Task: estimate the ML-r²SCAN result for Eu3Mg3H30Ru2W2 (space group P2_1, no. 4).
Answer: electron effective mass m* 3 mₑ

Q: What does ML-r²SCAN+rVV10 give for Bi8Cu3Y4 (space group P-4m2, no. 115)?
A: The compression modulus is 68 GPa.

Task: estimate the ML-r²SCAN result for a Rh2Si contact on GaN (000-1).
Answer: interface energy 1.8 J/m^2

Task: estimate the ML-r²SCAN result for BaGeF6 (space group Cmme).
Answer: electron effective mass m* 0.7 mₑ

Q: What does ML-r²SCAN give for a Ni3Mg contact on AlN (0001)?
A: The interface energy is 1.8 J/m^2.

Q: What does ML-r²SCAN+rVV10 give for glassy silicon lanthanum oxide (La/(Si+La) = 0.31) (remark: a learned potential made the glass)?
A: The mass density (ρ) is 3.8 g/cm^3.

Q: What does ML-r²SCAN with HSE06 band edges give for a TiCr2 contact on Cd2SeTe (001) (remark: this method failed a lab check)?
A: The Schottky barrier to the conduction band is 0.0 eV.

Task: estimate the ML-r²SCAN result for one silver and one iron atom with their lattice sites swapped in Ag3CuFe4Se8 (space group I-42d, no. 122) (charge: 0).
Answer: ΔE for site exchange of a nearby atom pair 0.6 eV

Task: estimate the ML-r²SCAN result for CuIr2Ti3 (space group Cmmm, no. 65).
Answer: estimated band gap E_g 0.0 eV

Q: What does ML-r²SCAN give for Co9Ga2AlN3(210) (space group Pm-3m, no. 221)?
A: The workfunction is 4.6 eV.

Q: What does ML-HSE give for Mn2MgAg2O6 (space group R-3, no. 148)?
A: The optical permittivity ε_opt is 5.8.

Task: estimate the ML-r²SCAN+rVV10 result for HgTlICl2 (space group P2_1/m, no. 11).
Answer: hole effective mass 1.5 mₑ